Machine-learning estimates, not calculations

| compound | space group | case | method | result |
|---|---|---|---|---|
| silicon | - | one F atom in an interstitial position next to Ag substituting for Si | estimated HSE06 | binding energy of the pair in charge state 0 1.11 eV |
| diamond-cubic Ge | - | Si-on-Ge substitution with interstitial Cr as its nearest neighbour | surrogate HSE06 | charge-neutral pair binding energy 0.11 eV |
| α-Al2O3 | - | substitutional N on the O site as a nearest neighbour of Li substituting for Al | ML-estimated HSE06 | stabilization energy of the pair in Li_Al(0) + N_O(+1) → Li_Al–N_O(+1) 3.28 eV |
| baddeleyite-type HfO2 | - | single Co interstitial paired with W occupying one Hf site at nearest-neighbour distance | ML-estimated HSE06 | binding energy (Fermi level at the conduction band's bottom) 0.91 eV |
| m-ZrO2 | - | vacancy of Zr next to interstitial Co | ML-estimated HSE06 | binding energy (positive if they attract) (v_Zr(-1) + Co_i(+2) → v_Zr–Co_i(+1)) 3.11 eV |
| 3C-SiC | F-43m | single C vacancy directly beside one K atom in an interstitial position | estimated HSE06 | neutral binding energy 1.47 eV |
| monoclinic Ga2O3 | - | nearest-neighbor pair of an extra, interstitial Li atom and a F_O substitution | estimated HSE06 | binding energy (positive if they attract) (Fermi level at the conduction band's bottom) -0.39 eV |